# Output of a DFT surrogate for possibly hypothetical materials (not calculations)

| crystal | space group | method | predicted band-gap energy [eV] |
|---|---|---|---|
| SnGeS2 | Fd-3m, cubic | ML-HSE06 with spin-orbit coupling | 0.5 |
| K4RbNaMg2Zn2F14 | I4/mmm, tetragonal | ML-HSE06 hybrid DFT | 7.5 |